# Output of a DFT surrogate for possibly hypothetical materials (not calculations)

* Ca5LaWO5NF6 (space group P1): ML-HSE06 estimated Eg 4.3 eV
* NaMgGaF6 (space group P-31c): ML-GW (G0W0 from r2SCAN) estimated Eg 11.2 eV
* BaGd2SnHNO2F2 (space group R3m): ML-HSE06 estimated Eg 2.9 eV
* CaAuGaO4 (space group P212121): ML-HSE06 estimated Eg 3.4 eV
* C20H14I2N4O2 (space group P-1): ML-HSE06 estimated Eg 3.2 eV
* LaBiIn2O6 (space group Pnma): ML-DD-RSH-CAM with spin-orbit coupling estimated Eg 4.3 eV
* Hf3Mg3Zn3O14 (space group C2/c): ML-HSE06 estimated Eg 4.2 eV
* InGa2Te3 (space group C2/m): ML-HSE06+D3 estimated Eg 1.6 eV
* Y3Au2Al4 (space group C2/m): ML-HSE06 estimated Eg 0.0 eV
* MnAu4La (space group I4mm): ML-HSE06 estimated Eg 0.0 eV
* CdAg2SnTe3Se (space group P1): ML-HSE06 estimated Eg 0.8 eV
* SrCdSiTe4 (space group P-1): ML-HSEsol estimated Eg 1.7 eV
* HfSn2GePb2O12 (space group P4/mmm): ML-HSE06 estimated Eg 2.0 eV
* MgNb4VO12 (space group P1): ML-HSE06 estimated Eg 1.4 eV
* Sc2SiSe (space group C2): ML-HSE06 estimated Eg 0.0 eV
* MgIn2SiAs4 (space group I-4): ML-HSE06 estimated Eg 1.4 eV
* Ca5PdO6 (space group C2/m): ML-HSE06 estimated Eg 3.2 eV
* Li2CaGa2O5 (space group C222): ML-HSE06 estimated Eg 4.9 eV
* TlSnAs (space group P63mc): ML-HSE06 estimated Eg 0.0 eV
* Si4H12Cl4Se2Te (space group P21/c): ML-HSE06 estimated Eg 4.3 eV
* Re2BrI7 (space group P21/c): ML-HSE06 estimated Eg 1.7 eV
* C14H28Mg2O4 (space group P-1): ML-HSE06 estimated Eg 5.4 eV
* RaTi2O5 (space group C2): ML-HSE06 estimated Eg 3.7 eV
* HfTi2N4 (space group I-42d): ML-HSE06 estimated Eg 1.0 eV